These calculated values have been blurred a little, so none is exact

{"compound": "diamond cubic Si", "system": "substitutional selenium on the silicon sublattice beside antimony at a silicon site", "method": "approximate HSE06", "association energy for Sb_Si(+1) + Se_Si(+1) → Sb_Si–Se_Si(+2) [eV]": 0.02}